Machine-learning estimates, not calculations

We ran ML-predicted r²SCAN+rVV10 on the CuAu(101)–anti-anatase-structured Mo₂N(100) interface (remark: this method has passed no lab check, and failed one on pairs that react) and found that its work of separation is 2.73 J/m².

We ran ML-predicted r²SCAN+rVV10 on an orthorhombic VB(010)/cubic ZrMo₂(110) stack and found that its work of separation is 4.86 J/m².

We ran ML-predicted r²SCAN+rVV10 on a cubic TaN(100)/cubic Pd₁₆S₇(110) stack and found that its work of separation is 2.53 J/m².

We ran ML-predicted r²SCAN+rVV10 on P-421c Pd4Se(001) on R-3m NaInSe2(10-14) (remark: this method failed a lab check: work of separation) and found that its work of separation is 1.47 J/m².

When a hexagonal Tm(0001)/tetragonal Na₂HgO₂(001) stack is calculated with ML-predicted r²SCAN+rVV10 (remark: this method failed a lab check: work of separation), the work of separation is 2.66 J/m².

We ran ML-predicted r²SCAN+rVV10 on a body-centered cubic V(100)/monoclinic As₂Te₃(001) stack (remark: this method failed a lab check: work of separation) and found that its work of separation is 3.51 J/m².

When a cubic LaPt₂(110)/cubic SiGe(110) stack is calculated with ML-predicted r²SCAN+rVV10 (remark: this method failed a lab check: work of separation), the work of separation is 2.8 J/m².

We ran ML-predicted r²SCAN+rVV10 on Cmcm CaAg(111) on Fm-3m TiN(100) and found that its work of separation is 1.11 J/m².

When a rhombohedral Ni₃S₂(01-12)/hexagonal Sc₅Si₃(10-10) stack is calculated with ML-predicted r²SCAN+rVV10, the work of separation is 3.69 J/m².

When Fd-3m LiGa(100) on P63/mmc Tc(0001) is calculated with ML-predicted r²SCAN+rVV10, the work of separation is 2.77 J/m².

When a rhombohedral Ca₂PI(10-14)/monoclinic Li₃TaO₄(001) stack is calculated with ML-predicted r²SCAN+rVV10, the work of separation is 0.86 J/m².

When a cubic RbAu(110)/hexagonal WSe₂(0001) stack is calculated with ML-predicted r²SCAN+rVV10, the work of separation is 0.37 J/m².

When a hexagonal MgB₂(10-10)/cubic TiC(100) stack is calculated with ML-predicted r²SCAN+rVV10, the work of separation is 4.54 J/m².

We ran ML-predicted r²SCAN+rVV10 on an orthorhombic InGaN₂(100) [wurtzite (11-20)]/B3 BeTe(100) stack and found that its work of separation is 2.12 J/m².

When a hexagonal YSi₂(10-11)/CsCl-type HoRh(110) stack is calculated with ML-predicted r²SCAN+rVV10, the work of separation is 2.55 J/m².

We ran ML-predicted r²SCAN+rVV10 on a TiSi₂(111) [Fddd]/cubic ScPt₃(110) stack and found that its work of separation is 4.4 J/m².

When Pnma Ir2Si(001) on P6/mmm VB2(10-12) is calculated with ML-predicted r²SCAN+rVV10, the work of separation is 4.38 J/m².

When a L12 ThRh₃(100)/bcc Cr(100) stack is calculated with ML-predicted r²SCAN+rVV10, the work of separation is 6.31 J/m².

When the Al(111)–Ga₂O₃(100) (β-gallia type) interface is calculated with ML-predicted r²SCAN+rVV10 (remark: this method failed a lab check: a work of adhesion's change between two substrates), the work of separation is 0.81 J/m².

When the Y(0001)–TiSi₂(010) (C49 type) interface is calculated with ML-predicted r²SCAN+rVV10 (remark: this method has passed no lab check, and failed one on pairs that react), the work of separation is 3.03 J/m².

We ran ML-predicted r²SCAN+rVV10 on a hexagonal Ti₂GaC(10-10)/MAX-phase Ti₂GaN(10-10) stack and found that its work of separation is 4.36 J/m².

When P6/mmm TiB2(10-12) on Pm-3m YbHg(110) is calculated with ML-predicted r²SCAN+rVV10, the work of separation is 2.58 J/m².

We ran ML-predicted r²SCAN+rVV10 on Pm-3m FeRh(110) on Fm-3m LaS(100) and found that its work of separation is 1.78 J/m².

We ran ML-predicted r²SCAN+rVV10 on a tetragonal Nb₅Te₄(100)/pyrochlore Bi₂Ir₂O₇(110) stack and found that its work of separation is 1.54 J/m².